* MgTe4Y2 [No. 12]: ML-r2SCAN+SOC r2SCAN gap with the coupling 0.98 eV
* Cl6HfMg [No. 163]: ML-r2SCAN+SOC r2SCAN gap with the coupling 4.46 eV
* As3InO9 [No. 9]: ML-r2SCAN+SOC r2SCAN gap with the coupling 3.41 eV
* Ba2Pb(AsO4)2 [R-3m]: ML-r2SCAN+SOC r2SCAN gap with the coupling 4.13 eV